Ba4GdCr11O16 in P1, No. 1 by ML-r²SCAN => bulk modulus K 106 GPa
Tl2Ca2O5 in I4/mmm by ML-r²SCAN => bulk modulus K 108 GPa